Surrogate-model predictions

When P4/mmm Ba2Nb5O9(001) on Pnma Ca2Ge(100) is calculated with surrogate r2SCAN+rVV10 (remark: this method failed a lab check: work of separation), the work of separation is 1.84 J/m².
We ran surrogate r2SCAN+rVV10 on YN(100) on a K2Se3(010) substrate and found that its work of separation is 0.7 J/m².
When TaO2(110) on a ZrRu(100) substrate is calculated with surrogate r2SCAN+rVV10, the work of separation is 2.89 J/m².
We ran surrogate r2SCAN+rVV10 on the Al(001)/ZnAl2O4(001) interface (remark: this method failed a lab check: a work of adhesion's change between two substrates) and found that its work of separation is 1.26 J/m².
When SrMg(100) on a CaHCl(001) substrate is calculated with surrogate r2SCAN+rVV10 (remark: this method failed a lab check: work of separation), the work of separation is 0.23 J/m².
We ran surrogate r2SCAN+rVV10 on the Zn(0001)/V2C(111) interface (remark: this method has passed no lab check, and failed one on pairs that react) and found that its work of separation is 2.69 J/m².
We ran surrogate r2SCAN+rVV10 on β-W(110) on a Nb3Ge(100) substrate and found that its work of separation is 5.2 J/m².
When trigonal GeO2(01-11) on an OsSi(100) substrate is calculated with surrogate r2SCAN+rVV10, the work of separation is 2.53 J/m².
We ran surrogate r2SCAN+rVV10 on ZrS(001) on a Ti3AlC(100) substrate and found that its work of separation is 2.34 J/m².
When Fm-3m Au(111) on P-3m1 Ta2C(01-11) is calculated with surrogate r2SCAN+rVV10, the work of separation is 3.04 J/m².
We ran surrogate r2SCAN+rVV10 on Ni2In3(10-10) on a MnPS3(001) substrate (remark: this method failed a lab check: work of separation) and found that its work of separation is 0.65 J/m².
We ran surrogate r2SCAN+rVV10 on Cmcm TaB(001) on P63/mmc PdTe(10-11) and found that its work of separation is 2.85 J/m².
When F-43m LuNiSb(110) on Pm-3m SrTiO3(110) is calculated with surrogate r2SCAN+rVV10, the work of separation is 1.73 J/m².
We ran surrogate r2SCAN+rVV10 on Rh(100) on a FeSn(0001) substrate and found that its work of separation is 4.73 J/m².
When bcc W(110) on a NiSb(10-10) substrate is calculated with surrogate r2SCAN+rVV10, the work of separation is 2.87 J/m².
When I4/mcm Zr2Si(101) on P63mc ZnO(10-10) is calculated with surrogate r2SCAN+rVV10 (remark: this method failed a lab check: work of separation), the work of separation is 2.49 J/m².